Surrogate-model predictions

Calculations on a hexagonal NiAs (10-10)/cubic Ag3PO4 (110) junction with estimated r²SCAN+rVV10 (remark: this method failed a lab check: work of separation) yield a work of separation per unit area of 1.15 J/m2.

Calculations on a tetragonal ZrSiSe (001)/α-MoB (001) junction with estimated r²SCAN+rVV10 yield a work of separation per unit area of 0.71 J/m2.

Calculations on an orthorhombic ZrTe5 (010)/cubic MgAu (111) junction with estimated r²SCAN+rVV10 yield a work of separation per unit area of 0.84 J/m2.

Calculations on P4/mmm SrNb4O6(001) on P-3m1 Ag2F(01-11) with estimated r²SCAN+rVV10 yield a work of separation per unit area of 1.91 J/m2.

Calculations on a hexagonal Hf5Si3 (10-10)/trigonal La2O2Se (01-11) junction with estimated r²SCAN+rVV10 (remark: this method failed a lab check: work of separation) yield a work of separation per unit area of 1.76 J/m2.

With estimated r²SCAN+rVV10, we obtain for P63/mmc Zr(10-10) on Pmn21 Cu2HgSiSe4(110) (remark: this method failed a lab check: work of separation) a work of separation per unit area of 2.65 J/m2.

With estimated r²SCAN+rVV10, we obtain for Fm-3m Cu(100) on P4/nmm LaOF(001) (remark: this method failed a lab check: work of separation) a work of separation per unit area of 0.76 J/m2.

With estimated r²SCAN+rVV10, we obtain for a hexagonal HfB2 (0001)/hexagonal Zr5Si3 (0001) junction a work of separation per unit area of 4.72 J/m2.